Co(0001) deposited on rutile-type SnO2(110) / ML-r2SCAN+rVV10 with HSE06 band edges / Ec − EF at the interface -0.17 eV